Machine-learning estimates, not calculations

crystal	theory	remark	work of separation W_sep [J/m2]
P63/mmc Hf(0001) on P63/mmc Pm(0001)	ML-r²SCAN+rVV10	-	2.74
TiSb2(112) on a Mg3Sb2(01-11) substrate	ML-r²SCAN+rVV10	this method failed a lab check: work of separation	0.78
SrMg(110) on a cubic GeTe(110) substrate	ML-r²SCAN+rVV10	this method failed a lab check: work of separation	1.34
Fe(110) on a Rh2O3(001) substrate	ML-r²SCAN+rVV10	this method failed a lab check: work of separation	4.12
PrH2(111) on an Al(111) substrate	ML-r²SCAN+rVV10	-	1.38
LiZn(111) on a TaB(010) substrate	ML-r²SCAN+rVV10	-	2.91
ZrRu(100) on an Ag2F(10-10) substrate	ML-r²SCAN+rVV10	-	3.81
Fm-3m NdSb(100) on Pbam Y4C5(010)	ML-r²SCAN+rVV10	-	1.44
Cd(0001) on a Li2ZrF6(20-21) substrate	ML-r²SCAN+rVV10	this method failed a lab check: work of separation	0.19
fcc Co(100) on a Ti5Al2C3(0001) substrate	ML-r²SCAN+rVV10	-	4.84
P63/mmc Zn(0001) on P312 SrGeTeO6(11-20)	ML-r²SCAN+rVV10	this method failed a lab check: work of separation	1.51
Cmc21 MoP2(010) on Immm Na2PtO2(011)	ML-r²SCAN+rVV10	this method failed a lab check: work of separation	0.7